MgBeZn2 [Pmmn] was studied in ML-r²SCAN, where its Poisson coefficient equals 0.253.